Estimates, from a fitted model

# ML-estimated polycrystalline Young's modulus [gigapascals]; ML-estimated formation enthalpy per atom [eV/atom]; ML-estimated thermal conductivity [W/(m K)]
NdH₆BrO₄, 45.1, -1.63, 1.28
HfSrTe$_3$, 53, -1.33, 0.68
Hf$_{0.22}$Nb$_{0.78}$B$_2$, 541, -0.79, 76
SnAl$_3$Ta$_{11}$C$_7$, 309, -0.59, 16.0
MgAu$_{1.97}$C$_{0.03}$, 80, -0.41, 69
Ta$_{0.33}$Fe$_{0.45}$Al$_{0.2024}$Ni$_{0.0176}$, 276, -0.28, 8.8
Hf$_3$SiC$_2$, 320, -0.99, 28.8
LiScF$_4$ (lithium scandium tetrafluoride), 96, -3.93, 5.3
FeSbRh, 123, -0.29, 18.5
Ti$_{0.7}$Zr$_{0.3}$B$_2$, 554, -1.08, 96
CoGeBi$_2$O$_6$, 102, -1.46, 1.73
Ce2.81Ca2.19Ge4, 86, -0.85, 1.66
V$_{0.5496}$Fe$_{0.3664}$B$_2$, 446, -0.55, 34.6
CrAsO$_4$ (chromium(III) arsenate), 171, -1.83, 8.7
Ti0.8319Ru0.0531Cr0.112O0.0018, 121, -0.07, 6.4
Cr$_4$Al$_{12}$Mg$_5$Gd$_5$Si$_6$, 153, -0.42, 2.81